Surrogate-model predictions

Ni₃Sn₄(100) (C2/m)/KErTe₂(10-14) (R-3m) stack | surrogate r²SCAN+rVV10 (remark: this method failed a lab check: work of separation) | interfacial work of separation: 1.1 J m-2
calcium sulfide (100) (Fm-3m)/thallium bismuth sulfide (10-11) (R-3m) stack | surrogate r²SCAN+rVV10 | interfacial work of separation: 0.4 J m-2
ThRh₃(110) (Pm-3m)/silver(111) (Fm-3m) stack | surrogate r²SCAN+rVV10 | interfacial work of separation: 2.7 J m-2
chromium antimonide (10-10) (P6₃/mmc)/chrome carbide (101) (Pnma) stack | surrogate r²SCAN+rVV10 | interfacial work of separation: 2.5 J m-2
VTc(110) (Pm-3m)/KYS₂(10-14) (R-3m) stack | surrogate r²SCAN+rVV10 (remark: this method failed a lab check: work of separation) | interfacial work of separation: 1.3 J m-2
HgIn(10-14) (R-3m)/yttrium diboride (10-11) (P6/mmm) stack | surrogate r²SCAN+rVV10 | interfacial work of separation: 1.8 J m-2
tantalum nitride (10-10) (P-6m2)/potassium magnesium hydride (110) (Pm-3m) stack | surrogate r²SCAN+rVV10 (remark: this method failed a lab check: work of separation) | interfacial work of separation: 1.1 J m-2
ruthenium diboride (001) (Pmmn)/ruthenium dioxide (101) (P4₂/mnm) stack | surrogate r²SCAN+rVV10 | interfacial work of separation: 3.1 J m-2
Fm-3m NdTe(100) on Fd-3m Ge(100) | surrogate r²SCAN+rVV10 (remark: this method failed a lab check: work of separation) | interfacial work of separation: 1.2 J m-2
SiGe(110) (F-43m)/scandium fluoride (110) (Pm-3m) stack | surrogate r²SCAN+rVV10 | interfacial work of separation: 1 J m-2
gadolinium antimonide (100) (Fm-3m)/HfRu(100) (Pm-3m) stack | surrogate r²SCAN+rVV10 | interfacial work of separation: 3.5 J m-2
PtSn(10-10) (P6₃/mmc)/Nb₃Au(100) (Pm-3n) stack | surrogate r²SCAN+rVV10 | interfacial work of separation: 3.2 J m-2
cobalt(10-11) (P6₃/mmc)/ruthenium diphosphide (010) (Pnnm) stack | surrogate r²SCAN+rVV10 (remark: this method failed a lab check: work of separation) | interfacial work of separation: 3.5 J m-2
P42/mnm ZnSb2O6(101) on P31c Ge3N4(10-10) | surrogate r²SCAN+rVV10 | interfacial work of separation: 1.3 J m-2
nickel monoaluminide (110) (Pm-3m)/PrPt₂(110) (Fd-3m) stack | surrogate r²SCAN+rVV10 | interfacial work of separation: 3 J m-2
P63/mmc Tl(10-11) on I4/m Nb4N5(100) | surrogate r²SCAN+rVV10 | interfacial work of separation: 1.1 J m-2